Task: estimate the ML-r²SCAN result for CaNi2Sb2 (No. 129).
Answer: plasma frequency ωp 4.20 eV